Calculated results with some random noise added

When C on Si's site next to F on C's site in 4H-SiC (P63mc) is calculated with approximate HSE06, the transition level above valence band (+1/0) is 2.53 eV. We ran approximate HSE06 on O-site C adjacent to Hf-site Mg in ferroelectric orthorhombic hafnium(IV) oxide and found that its transition level below conduction band (+4/+2) is 4.05 eV. We ran approximate HSE06 on a Ge substitutional adjacent to a Zn substitutional in diamond cubic elemental silicon (Fd$\bar{3}$m) and found that its binding energy (positive if they attract) (between neutral defects) is 0.48 eV. When Ga-site Mn adjacent to a Be interstitial in hexagonal gallium mononitride is calculated with approximate HSE06, the binding energy (positive if they attract) (Fermi level at the conduction band's bottom) is 1.73 eV.